Neural-network predictions for known or invented materials (not calculations):

| Crystal | Symmetry | Case | Method | Remark | Result |
|---|---|---|---|---|---|
| (010) Ga2Si2O7 surface | P2_1/c | - | ML-RPBE | - | C adsorption energy (RPBE) 4.74 eV |
| NiAl(110) on Pt2Si(101) (ThH2 structure) | - | - | ML-r2SCAN+rVV10 | this method failed a lab check | work of separation 2.87 J m⁻² |
| Cu(Au) alloy at 400 K | - | - | ML-r2SCAN | - | Gibbs free energy of grain boundary segregation -0.34 eV |
| amorphous Sb60Mg40 oxide | - | - | ML-r2SCAN | a learned potential made the glass | ΔE_f -2.22 eV/atom |
| carborundum (SiC) | P3m1 | substitutional Mn on the Si site (MnSi) | ML-r2SCAN with HSE06 band edges | further charges may be stable | transition level ε(0/1-) measured from the VBM 2.00 eV |
| CsRb4SnP3 | P21/c | - | ML-r2SCAN+rVV10 | - | conduction-band effective mass 0.36 m0 |
| Rb3Bi7O9Se3 | P6_3 | - | ML-r2SCAN | - | r2SCAN electronic dielectric constant 4.83 |
| VCoSi/Si(001) interface | - | - | ML-r2SCAN with HSE06 band edges | this method failed a lab check | n-type Schottky barrier height 0.57 eV |
| (111) SrPtAs2O5 surface | C2/c | from the bulk band edges | ML-r2SCAN | - | ionization potential 5.36 eV |
| Sc5Li4Rh | P4/mmm | - | ML-r2SCAN | - | predicted bandgap 0.00 eV |
| amorphous Zr70Nb21Y9 oxide | - | - | ML-r2SCAN+rVV10 | a learned potential made the glass | energy of formation -3.50 eV/atom |
| InAs1−xSbx (x = 0.25)/GaAs1−xSbx (x = 0.75) heterostructure on a (001) GaSb substrate | - | - | ML-HSE06 + spin-orbit coupling | this method failed a lab check | E_v(InAs0.75Sb0.25) - E_v(GaAs0.25Sb0.75) -0.25 eV |